According to ML-PBEsol, the (210) Ti6VSb surface (space group Pm-3) has a work function of 3.86 eV. According to ML-r2SCAN, Ti6MnGe (space group Pmma) has a shear modulus of 55 GPa.